CoV2Sc2O23 (Cmcm)'s room-temperature ML-estimated volume per atom is 15.8 Å³.
Li5AlBr2O2 | ML-estimated volume per atom V₀ | 17.85 Å³
Exercise 4. Use the fact that the ML-estimated volume per atom of GdPdS3 (Pnma) is 20 Å³.
Table 1. Selected properties of RbMoNH2O3. ML-estimated atomic volume: 16.04 Å³
The room-temperature ML-estimated volume per atom of LaGd2AgO6 is 14.65 Å³.
ML-estimated volume per atom of K3NdHf3H2O10 at 300 K: 14.68 Å³
Chapter 3 focuses on K4BaBi2, with an ML-estimated volume per atom of 49 Å³ per atom.
Likewise, rhombohedral CsLaO2 [R-3m, rhombohedral] possesses an ML-estimated volume per atom of 22.0 Å³.
At 300 K, LiAgC2N4O2 has an ML-estimated mean atomic volume of 13.14 Å³.